{"compound": "MgCu4In", "space_group": "F-43m, no. 216", "method": "ML-DFT (r2SCAN)", "mean phonon frequency [cm-1]": 155}
{"compound": "In(BrO3)3", "space_group": "R-3", "method": "ML-r2SCAN+rVV10", "mean phonon frequency [cm-1]": 365}
{"compound": "CsCuAuVTe4", "space_group": "Pna21, no. 33", "method": "ML-r2SCAN+rVV10", "mean phonon frequency [cm-1]": 113}
{"compound": "Cu6MnF12", "space_group": "R-3", "method": "ML-r2SCAN+U", "mean phonon frequency [cm-1]": 226}
{"compound": "InFe2Ge23WN35", "space_group": "P1, no. 1", "method": "ML-DFT (r2SCAN)", "mean phonon frequency [cm-1]": 445}
{"compound": "Nd2Ba2O5", "space_group": "P42/m, no. 84", "method": "ML-r2SCAN+U", "mean phonon frequency [cm-1]": 226}
{"compound": "MnIrTeO6", "space_group": "P-31c, no. 163", "method": "ML-r2SCAN+U", "mean phonon frequency [cm-1]": 367}
{"compound": "CaSnO3", "space_group": "P-1, no. 2", "method": "ML-DFT (r2SCAN)", "mean phonon frequency [cm-1]": 343}
{"compound": "Ag2Ga5", "space_group": "P4/mbm, no. 127", "method": "ML-DFT (r2SCAN)", "mean phonon frequency [cm-1]": 113}
{"compound": "Ba2As2O7", "space_group": "Imma, no. 74", "method": "ML-DFT (r2SCAN)", "mean phonon frequency [cm-1]": 345}
{"compound": "Na3NdBr3Cl3", "space_group": "Cmce", "method": "ML-r2SCAN+rVV10", "mean phonon frequency [cm-1]": 131}
{"compound": "Li3As7", "space_group": "P212121", "method": "ML-DFT (r2SCAN)", "mean phonon frequency [cm-1]": 178}
{"compound": "RbNaBiMoNO8", "space_group": "P21, no. 4", "method": "ML-DFT (r2SCAN)", "mean phonon frequency [cm-1]": 386}
{"compound": "FeIn2IO8", "space_group": "Cmmm, no. 65", "method": "ML-r2SCAN+U", "mean phonon frequency [cm-1]": 367}
{"compound": "Lu6Ga4Si5Te5O20", "space_group": "Pnma, no. 62", "method": "ML-DFT (r2SCAN)", "mean phonon frequency [cm-1]": 370}
{"compound": "AlTi2MnO6", "space_group": "P1", "method": "ML-r2SCAN+U", "mean phonon frequency [cm-1]": 388}